Estimated by a model fitted to DFT

| Formula | Symmetry | System | Theory | Remark | Result |
|---|---|---|---|---|---|
| 4H-SiC | - | Ni at an interstitial site in the first coordination shell of In occupying one C site | estimated HSE06 | shallow levels aren't counted | +2/+1 level, VBM-referenced 0.46 eV |
| alpha-GaN | - | one W atom in place of a host Ga atom adjacent to substitutional C on the N site | estimated HSE06 | - | binding energy of the 0 complex 1.04 eV |
| diamond cubic Si | Fd-3m | B on Si's site next to interstitial Cl | ML-estimated HSE06 | - | binding energy (positive if they attract) (B_Si(-1) + Cl_i(+1) → B_Si–Cl_i(0)) 0.77 eV |
| θ-Al2O3 | - | interstitial Cu next to interstitial H | surrogate HSE06 | - | complex binding energy with E_F at the conduction band's bottom 0 eV |
| diamond-cubic Ge | Fd-3m | complex of an interstitial Ge atom and an interstitial Be atom at nearest-neighbour separation | estimated HSE06 | - | binding energy at E_F = mid-gap 1.41 eV |
| cubic BN | - | Br on N's site next to F on N's site | estimated HSE06 | shallow levels aren't counted | position of the -1/-2 level above the VBM 5.71 eV |
| HfZrO4 | Pc | interstitial Fe diffusion, ordered ferroelectric, charge +3 | ML-predicted r2SCAN | - | migration barrier 2.43 eV |
| zinc-blende GaAs | F-43m | Ti_Ga-V_As complex | ML-predicted HSE06 | - | charge-conserving binding energy for Ti_Ga(+1) + v_As(+1) → Ti_Ga–v_As(+2) 0.14 eV |
| bixbyite In2O3 | - | interstitial Na next to interstitial O | ML-predicted HSE06 | - | charge-conserving binding energy for Na_i(+1) + O_i(0) → Na_i–O_i(+1) 0.28 eV |
| monoclinic HfO2 | P21/c | nearest-neighbour configuration of interstitial C and the Cu interstitial | ML-estimated HSE06 | - | binding energy (attraction positive) for C_i(0) + Cu_i(+1) → C_i–Cu_i(+1) 0.75 eV |
| wurtzite ZnO | - | nearest-neighbor pair of selenium in place of one oxygen atom and selenium at an oxygen site | estimated HSE06 | - | binding energy associated with Se_O(0) + Se_O(0) → Se_O–Se_O(0) 0.05 eV |
| In0.5Ga0.5As, with In and Ga in alternate (001) planes (the real alloy is mostly random) | - | +3 state of Ru in interstitial configuration | surrogate r2SCAN | - | rate-limiting migration barrier 1.08 eV |
| SrTiO3 | - | 0 state of Zn_int, tetragonal | surrogate HSE06 | - | hopping barrier for long-range diffusion 1.18 eV |
| zinc-blende ZnTe | - | single C atom replacing Zn adjacent to C at a site normally held by Zn | ML-predicted HSE06 | - | equilibrium binding energy at mid-gap 0.94 eV |
| alpha-quartz GeO2 | - | nearest-neighbor pair of a missing germanium atom and carbon substituting for oxygen | surrogate HSE06 | shallow levels aren't counted | E(+3/+2) − E_VBM 1.87 eV |
| monoclinic ZrO2 | - | C on Zr's site next to interstitial N | ML-estimated HSE06 | - | binding energy (positive if they attract) (C_Zr(+2) + N_i(+3) → C_Zr–N_i(+5)) 2.59 eV |
| α-quartz SiO2 | - | nearest-neighbour configuration of Cu at an interstitial site and Ge at a site normally held by Si | ML-HSE06 | shallow levels aren't counted | +1/-1 charge-state transition energy above the VBM 5.02 eV |
| monoclinic Ga2O3 | - | Zr_Ga-Li_i pair | ML-predicted HSE06 | - | binding energy of the +2 complex -0.39 eV |
| 2H-AlN | - | nearest-neighbour pair of As at a site normally held by N and one Ti atom in place of a host Al atom | ML-estimated HSE06 | - | binding energy associated with As_N(0) + Ti_Al(-1) → As_N–Ti_Al(-1) 0.68 eV |
| InGaZnO4 | P2/m | substitutional As on the Ga site in the first coordination shell of Li on the Zn sublattice, an ordered alloy | ML-predicted HSE06 | - | stabilization energy of the pair in As_Ga(+2) + Li_Zn(-1) → As_Ga–Li_Zn(+1) 0.85 eV |
| ZnS | - | +1 state of F on S moving with a neighbouring V_S, zinc-blende | estimated r2SCAN | - | migration enthalpy 2.49 eV |
| BeO | P63mc | Cl_O–V_O pair with charge +1, wurtzite | ML-r2SCAN | - | migration enthalpy 5.05 eV |